Learned estimates of DFT results:

[ML-HSE06 hybrid DFT] Ni3ZnO4 [Cmmm]: ε_inf = 4.85
[ML-r2SCAN meta-GGA] Cu2In3Sb [P-4m2]: electrical resistivity at 300 K = 10.9 μΩ cm
[ML-r2SCAN with HSE06 band edges] Ti2Ga3 contact to 3C-SiC(110) (remark: this method failed a lab check): n-type Schottky barrier height = 0.45 eV
[ML-r2SCAN meta-GGA] Mn3Ni5 [Cmmm]: bulk modulus B0 = 170 GPa
[ML-r2SCAN+rVV10] amorphous Co94Zr6 oxide (remark: a learned potential made the glass): E_form = -1.71 eV per atom
[ML-r2SCAN meta-GGA] Fe [Im-3m], dilute Ba dopant: dissolution energy from the elemental solute = 5.97 eV
[ML-r2SCAN, quasi-harmonic to first order] HfNi3Ge2 [C2/m]: average linear CTE at room temperature (r2SCAN) = 10.4 ppm/°C
[ML-r2SCAN+rVV10] Ti3Mn3Tl8Te8Se2 [P-1]: effective mass (holes) = 2.23 m_e
[ML-r2SCAN meta-GGA] film of Fe3Ca on a-HfSiO4 (remark: a learned potential made the glass): rigid work of separation = 2.01 J/m2
[ML-r2SCAN+rVV10 with HSE06 band edges] ZnWO4(010) grown on Ba3V2O8(01-12): valence band discontinuity ΔEv (positive if higher in the film) = -0.20 eV
[ML-r2SCAN meta-GGA] K2HgF6 [P-3m1]: clamped-ion permittivity ε∞ computed with the r2SCAN functional = 2.92
[ML-r2SCAN with HSE06's shift] amorphous Si29.1Li3.2B3.2O64.5 (remark: a learned potential made the glass; this method failed a lab check): estimated optical band gap Eg from the Tauc plot = 7.72 eV
[ML-r2SCAN+rVV10] HfZnH16C20O16 [C2/c]: me* = 6.3 m_e
[ML-r2SCAN meta-GGA] Ca2CoPt4Si3 [P-4m2]: plasma frequency ωp = 3.15 eV
[ML-r2SCAN meta-GGA] Sc9Co2Po4Ru3 [P-62m]: plasma frequency ωp = 1.86 eV
[ML-r2SCAN+rVV10] Bi2Se3 monolayer/ZrC(100): unrelaxed W_sep = 0.57 J/m2